Machine-learning estimates, not calculations

Crystal & Theory & Remark & Work of separation [J/m²] \\
\hline
monoclinic NbSe$_{3}$(001)/tetragonal InGaP$_{2}$(100) [zincblende (110)] junction & estimated r²SCAN+rVV10 & this method failed a lab check: work of separation & 0.51 \\
cubic AuZn(100)/cubic MgAl$_{2}$O$_{4}$(110) junction & estimated r²SCAN+rVV10 & this method failed a lab check: work of separation & 1.25 \\
Fm-3m Co2MnGe(100) on P-3m1 Ta2C(0001) & estimated r²SCAN+rVV10 & - & 5.43 \\
cubic SiC$_{2}$N$_{4}$(110)/zinc-blende BeTe(110) junction & estimated r²SCAN+rVV10 & - & 0.5 \\
cubic InP(100)/spinel ZnRh$_{2}$O$_{4}$(100) junction & estimated r²SCAN+rVV10 & - & 3.17 \\
CuZn(110) on ZrC(110) (rock salt structure) & estimated r²SCAN+rVV10 & this method has passed no lab check, and failed one on pairs that react & 3.25 \\
NiGe(011) (MnP structure)–Tl(0001) interface & estimated r²SCAN+rVV10 & this method has passed no lab check, and failed one on pairs that react & 1.36 \\
orthorhombic RbO(011)/rhombohedral RbTbSe$_{2}$(10$\bar{1}$4) junction & estimated r²SCAN+rVV10 & - & 0.5 \\
L12 CuAu$_{3}$(100)/η′-Cu$_{6}$Sn$_{5}$(100) junction & estimated r²SCAN+rVV10 & - & 2.37 \\
fcc Pt(111)/trigonal Ti$_{3}$O(10$\bar{1}$1) junction & estimated r²SCAN+rVV10 & - & 5.94 \\
P63/mmc Mg(10-10) on F-43m CdSe(110) & estimated r²SCAN+rVV10 & this method failed a lab check: work of separation & 0.92 \\
TiSi2-type RuAl$_{2}$(001)/tetragonal Ca$_{4}$As$_{2}$O(101) junction & estimated r²SCAN+rVV10 & - & 1.39 \\
tetragonal Hf$_{3}$Ge(110)/cubic ZrIr$_{3}$(110) junction & estimated r²SCAN+rVV10 & - & 6.55 \\
I41/amd Mo2N(100) on R-3m RbPrSe2(0001) & estimated r²SCAN+rVV10 & this method failed a lab check: work of separation & 0.45 \\
hexagonal TlInS$_{2}$(0001)/orthorhombic RuP$_{2}$(010) junction & estimated r²SCAN+rVV10 & - & 0.62 \\
cubic NbO(110)/tetragonal Sn(100) junction & estimated r²SCAN+rVV10 & - & 1.38 \\
cubic ZrB$_{12}$(111)/MAX-phase Ti$_{2}$AlN(0001) junction & estimated r²SCAN+rVV10 & - & 8.42 \\
hexagonal GaS(0001)/cubic Rb$_{2}$TeCl$_{6}$(111) junction & estimated r²SCAN+rVV10 & - & 0.22 \\
Fm-3m Au(111) on Pnma PtGe(001) & estimated r²SCAN+rVV10 & - & 1.97 \\
hexagonal ScTe(10$\bar{1}$1)/cubic BAs(110) junction & estimated r²SCAN+rVV10 & this method failed a lab check: work of separation & 1.51 \\
hexagonal Ti(0001)/rhombohedral NiS(11$\bar{2}$0) junction & estimated r²SCAN+rVV10 & - & 4.22 \\
rhombohedral As(0001)/CsCl-type PrHg(111) junction & estimated r²SCAN+rVV10 & - & 1.84 \\
tetragonal TaP(001)/tetragonal BaZrN$_{2}$(001) junction & estimated r²SCAN+rVV10 & this method failed a lab check: work of separation & 1.72 \\
Mo$_{2}$N(101) (anti-anatase structure)–Cu(001) interface & estimated r²SCAN+rVV10 & this method has passed no lab check, and failed one on pairs that react & 3.07 \\